Estimates from a network trained on simulations for known or invented materials (not first-principles results)

We ran an ML model of a dielectric-dependent hybrid + spin-orbit coupling on PbSnO3/LaLuO3 on NdScO3(001) (remark: this method failed a lab check) and found that its VBO (PbSnO₃ relative to LaLuO₃) is 0.0 eV.
When ML bismuth oxyiodide in contact with 1T-TaS₂ is calculated with ML-r2SCAN+rVV10, the work of separation without relaxation is 0.2 J/m2.
We ran ML-r2SCAN meta-GGA on Ba6La5MoRhAu (I-42m) and found that its plasma frequency ωp is 1.7 eV.
When orthorhombic Ru₄Si₃(001) on monoclinic alumina(100), lattice match 2 is calculated with ML-r2SCAN+rVV10 with HSE06 band edges (remark: this method failed a lab check), the n-SBH is 2.6 eV.
When monoclinic Ge1 O7 Sb4 (P2₁/m, No. 11) is calculated with ML-r2SCAN+rVV10 (remark: without LO-TO splitting), the top zone-centre optical mode is 760 cm⁻¹.
We ran ML-r2SCAN+D3 on a-AsSbTe (atomic ratio As:Sb:Te = 71:20:9) (remark: a learned potential made the glass) and found that its estimated band gap Eg excluding band-tail states is 1.1 eV.
We ran ML-r2SCAN+rVV10 on CaCdIn2S4O (P-3m1) and found that its mean κ_lat at 300 K with no phonon–isotope scattering (r2SCAN phonon BTE) is 6 W m-1 K-1.
When the (101̄) monoclinic In1 Nb2 O6 surface (C2/m, No. 12) is calculated with ML-r2SCAN meta-GGA, the electron work function is 4.8 eV.
We ran ML-HSE06 hybrid DFT on triclinic As1 O4 Y1 (P1̄, No. 2) and found that its estimated band gap Eg is 5.8 eV.
We ran ML-HSE06 hybrid DFT on the (111̄) monoclinic Cs1 F5 Rb1 Rh1 surface (C2, No. 5) (from the bulk band edges) and found that its ionization potential (IP) is 5.9 eV.
We ran ML-r2SCAN meta-GGA on rhombohedral C1 Cd2 N2 O1 (R3̄m, No. 166) (at 300 K) and found that its κ_lat without phonon-isotope scattering is 5 W m-1 K-1.
We ran ML-r2SCAN meta-GGA on orthorhombic In1 La2 O7 Sb1 (Imma, No. 74) and found that its valence-band hole effective mass is 1.4 mₑ.
When VSb3(PO4)4 (Pm) is calculated with ML-HSE06 hybrid DFT, the estimated band gap Eg is 2.6 eV.
When orthorhombic Ga2 In1 La2 (Cmmm, No. 65) is calculated with ML-r2SCAN meta-GGA, the plasma frequency ωp is 3.3 eV.
When the (110) orthorhombic Ge1 In2 Mg1 N4 surface (Cmc2₁, No. 36) is calculated with ML-r2SCAN meta-GGA, the ionization potential (IP) is 5.2 eV.
When monoclinic Cs3 Pb2 Rb1 Sn2 (C2, No. 5) is calculated with ML-r2SCAN+rVV10, the mean κ_lat at 300 K with no phonon–isotope scattering (r2SCAN phonon BTE) is 0.24 W m-1 K-1.
We ran ML-r2SCAN+rVV10 on triclinic B26 H27 N1 O4 (P1, No. 1) and found that its valence-band hole effective mass is 19 mₑ.
We ran ML-r2SCAN+rVV10 on Fddd Sc2Te3(001) on P63mc InN(10-10), fit 2 (remark: this method failed a lab check) and found that its W_sep is 1.1 J/m2.
We ran ML-r2SCAN meta-GGA on ZnGaIn4S8 (F-43m) and found that its estimated band gap Eg is 0.0 eV.
When amorphous Sn52As43W5 oxide is calculated with ML-r2SCAN+rVV10 (remark: a learned potential made the glass), the formation energy E_f is -1.7 eV atom⁻¹.
When HfTa6Ti4N10 (Ima2) is calculated with ML-r2SCAN, quasi-harmonic to first order, the r²SCAN orientation-averaged coefficient of linear thermal expansion at 300 K is 6 ppm/K.
We ran ML-r2SCAN+rVV10 with HSE06 band edges on rhombohedral ZnPtF₆(011̄2) deposited on rhombohedral zinc hexafluorostannate (011̄2) and found that its VBO (ZnPtF₆ relative to ZnSnF₆) is 1.6 eV.
We ran ML-r2SCAN meta-GGA on tetragonal Ga2 Ru2 Ti1 (I4/mmm, No. 139) and found that its plasma frequency ωp is 2.6 eV.
When Al₀.₁₈₇₅Ga₀.₈₁₂₅As₀.₈₇₅P₀.₁₂₅/Si₁₋ₓGeₓ (x = 0.90625) on Si₀.₅Ge₀.₅(001) is calculated with ML-HSE06 + spin-orbit coupling (remark: this method failed a lab check), the VBO (Al₀.₁₈₇₅Ga₀.₈₁₂₅As₀.₈₇₅P₀.₁₂₅ relative to Si₀.₀₉₃₇₅Ge₀.₉₀₆₂₅) is -0.7 eV.